ML estimates for materials that may not exist (not first-principles results):

ML-r²SCAN+rVV10 gives CsNb16AlTe16Pd3 (space group P-6m2) a calculated density of 6.88 g/cm^3.

ML-DFT (r2SCAN) gives Sr2VO4F (space group Pbca) a calculated density of 4.13 g/cm^3.

ML-DFT (r2SCAN) predicts that Sr3Ta3O10 (space group Cmcm) has a calculated density of 7.42 g/cm^3.

ML-r²SCAN+D4 gives Mg2FeRu(P2O7)2 (space group P-1) a calculated density of 3.77 g/cm^3.

ML-hybrid DFT (HSE06) gives BaLaNiO4 (space group C2/m) a calculated density of 6.81 g/cm^3.

ML-DFT (r2SCAN) gives LiLaUO5 (space group C2/c) a calculated density of 6.45 g/cm^3.

ML-DFT (r2SCAN) gives CsSc6Se3 (space group P21/m) a calculated density of 3.92 g/cm^3.

ML-r²SCAN+rVV10 gives Rb2PbPuSe4 (space group P2/m) a calculated density of 6.07 g/cm^3.